Machine-learning estimates, not calculations

crystal & theory & remark & work of separation [J m⁻²] \\
\hline
Ag2F (10-10) on top of Ge3N4 (10-10) & ML-r2SCAN+rVV10 & this method failed a lab check: work of separation & 1.83 \\